Estimated by a model fitted to DFT

ML-predicted r2SCAN+rVV10 run on Fm-3m Pb (111) grown on P213 PdGa (111) finished: work of separation = 2.1 J m⁻²